Within ML-r2SCAN, a (011)-oriented surface of RbCu2TaSe4 (Ama2, No. 40) is found to have an IP of 4.33 eV.
A (11-20)-oriented surface of CdSe (P63mc, No. 186) was studied in ML-r2SCAN, where its surface formation energy equals 0.32 J/m2.